Estimates for ideal, clean interfaces

[ML-estimated r2SCAN+rVV10] cubic HfO2 (110) with a CsCl-type PrHg (100) overlayer (remark: this method failed a lab check: work of separation): separation work = 1.72 J/m^2
[ML-estimated r2SCAN+rVV10] TiN (001)/HfSi2 (111) (C49 structure) (remark: this method has passed no lab check, and failed one on pairs that react): ideal work of separation (W_sep) = 1.56 J/m^2
[ML-estimated r2SCAN+rVV10] hexagonal Si3N4 (10-10) with a tetragonal MoSi2 (101) overlayer (remark: this method failed a lab check: work of separation): separation work = 2.47 J/m^2
[ML-estimated r2SCAN+rVV10] zircon-type NbBO4 (110) with a hexagonal PbI2 (0001) [4H polytype] overlayer: separation work = 0.19 J/m^2